# Predictions of a model fitted to DFT for known or invented materials

## Mo(110) on BiOCl(001) (matlockite structure)
ML-r2SCAN+rVV10 with HSE06 band edges results
Φ_Bn: -0.10 eV